| Compound | Theory | Remark | Formation energy [eV/atom] |
|---|---|---|---|
| germanium oxynitride glass (N/(N+O) = 0.17) | ML-DFT-r2SCAN | a learned potential made the glass | -1.8 |
| amorphous La58Ga42 oxide | ML-DFT-r2SCAN | a learned potential made the glass | -3.0 |
| Ge0.41S0.39As0.11Si0.09 glass | ML-r²SCAN+D3 | a learned potential made the glass | -0.2 |
| Si0.52Mg0.48O1.52 glass | ML-DFT-r2SCAN | a learned potential made the glass | -2.9 |